{"formula": "Sb₄O₄BrF₃", "sg": "#2", "xc": "ML-hybrid DFT (HSE06)", "estimated band gap [eV]": 4.00}
{"formula": "MgGe2O", "sg": "P4/mmm", "xc": "ML-DFT (r2SCAN)", "bulk modulus [GPa]": 91}
{"formula": "amorphous Ga19Te81", "xc": "ML-r2SCAN+D3", "remark": "a learned potential made the glass", "formation energy [eV/atom]": -0.07}
{"formula": "Ba2Pd3GaSn4", "sg": "P-4m2", "xc": "ML-DFT (r2SCAN)", "energy of formation [eV per atom]": -0.69}
{"formula": "TlAg₇Ga₈O₁₆", "sg": "#9", "xc": "ML-hybrid DFT (HSE06)", "estimated band gap [eV]": 2.31}
{"formula": "interface between a-GeS₂ and InAlAs₂", "xc": "ML-r2SCAN with hybrid band edges", "remark": "a learned potential made the glass; this method failed a lab check", "electron barrier [eV]": 1.22}
{"formula": "CsK₂CaCd₂F₉", "sg": "#164", "xc": "ML-DFT (r2SCAN)", "hole mass [m_e]": 2.40}
{"formula": "AgAl₅Sb₅I", "sg": "#31", "xc": "ML-hybrid DFT (HSE06)", "estimated band gap [eV]": 1.50}
{"formula": "a-SiC:H (20 at.% Si, 55 at.% C and 25 at.% H, ρ = 2.434 g/cm³)", "xc": "ML-r2SCAN+rVV10", "remark": "a learned potential made the glass", "formation energy [eV/atom]": 0.28}
{"formula": "FeRhPt₂", "sg": "#123", "xc": "ML-DFT (PBEsol)", "resistivity at 300 K [μΩ cm]": 7.5}
{"formula": "C16H12N8Zn", "sg": "C2/c", "xc": "ML-r2SCAN+rVV10", "hole mass [m_e]": 9.5}
{"formula": "TaNi2Ga on InP(110)", "xc": "ML-DFT (r2SCAN)", "interface energy [J/m²]": 0.70}
{"formula": "MoTcPd₄", "sg": "#59", "xc": "ML-DFT (r2SCAN)", "shear modulus [GPa]": 97}
{"formula": "Cs4NiPtAs4", "sg": "Amm2", "case": "(001) surface", "xc": "ML-DFT (r2SCAN)", "ionization potential [eV]": 1.54}
{"formula": "BaIn₂TeO₆", "sg": "#15", "xc": "ML-DFT (r2SCAN)", "electronic permittivity": 3.95}
{"formula": "K₆InSe₄Br", "sg": "#186", "xc": "ML-hybrid DFT (HSE06)", "electronic permittivity": 3.44}
{"formula": "HfTiO₄", "sg": "#18", "case": "gold interstitial defect (Auᵢ)", "xc": "an ML model of the study of a defect (r2SCAN, against HSE06's band edges, with one trapped carrier's self-interaction removed)", "remark": "further charges may be stable", "defect's formation energy in mid-gap, under the growth that favours it [eV]": 4.48}
{"formula": "DyMoO₄F(110) surface", "sg": "#12", "case": "from the bulk band edges", "xc": "ML-DFT (r2SCAN)", "remark": "4f levels left out", "ionization potential [eV]": 9.28}
{"formula": "a-Si–La–Al–O–N (25 at.% Si, 11.7 at.% La, 3.6 at.% Al, 32.8 at.% O and 26.8 at.% N)", "xc": "ML-DFT (r2SCAN)", "remark": "a learned potential made the glass", "static dielectric constant": 13.2}
{"formula": "a-Y–Zr–O (26.4 at.% Y, 11.3 at.% Zr and 62.3 at.% O)", "xc": "ML-r2SCAN with HSE06's shift", "remark": "a learned potential made the glass; this method failed a lab check", "estimated Tauc gap [eV]": 5.27}
{"formula": "HgAl₂S₂", "sg": "#166", "xc": "ML-hybrid DFT (HSE06)", "electronic permittivity": 6.49}
{"formula": "BaOs2", "sg": "Fm-3m", "xc": "ML-DFT (r2SCAN)", "resistivity at 300 K [μΩ cm]": 53}
{"formula": "La₂CaO₂Se₂", "sg": "#137", "xc": "ML-r2SCAN+rVV10", "shear modulus [GPa]": 31.7}
{"formula": "PbSnO3/Ba0.5Pb0.5SnO3 on KTaO3(001)", "xc": "an ML model of a dielectric-dependent hybrid with spin–orbit coupling", "remark": "this method failed a lab check", "hole barrier from the first layer into the second [eV]": 0.37}
{"formula": "Ir₉PdPt₂", "sg": "#123", "xc": "ML-DFT (r2SCAN)", "energy of formation [eV per atom]": 0.08}
{"formula": "Be2TeO5", "sg": "Cmcm", "xc": "ML-DFT (r2SCAN)", "shear modulus [GPa]": 74}
{"formula": "NiRh₄Si₂", "sg": "#109", "xc": "ML-DFT (r2SCAN)", "plasma frequency [eV]": 3.20}
{"formula": "Cs₂KSr₂MnCl₉", "sg": "#221", "xc": "ML-hybrid DFT (HSE06)", "estimated band gap [eV]": 5.62}
{"formula": "LiInMoWO8", "sg": "P-1", "xc": "ML-DFT (r2SCAN)", "shear modulus [GPa]": 43.7}
{"formula": "a-Al–P–O–N (29.7 at.% Al, 10.4 at.% P, 38.3 at.% O and 21.6 at.% N)", "xc": "ML-r2SCAN+rVV10", "remark": "a learned potential made the glass", "Young's modulus [GPa]": 169}
{"formula": "LiZnN", "sg": "#62", "case": "absolute temperature 300 K", "xc": "ML-DFT (r2SCAN)", "isotopically pure lattice thermal conductivity [W/(m K)]": 7.3}
{"formula": "TaC(100) (Fm3̄m) on a HfGeO₄(001) (I4₁/a) substrate", "xc": "ML-r2SCAN+rVV10", "remark": "this method failed a lab check", "work of separation [J/m²]": 1.29}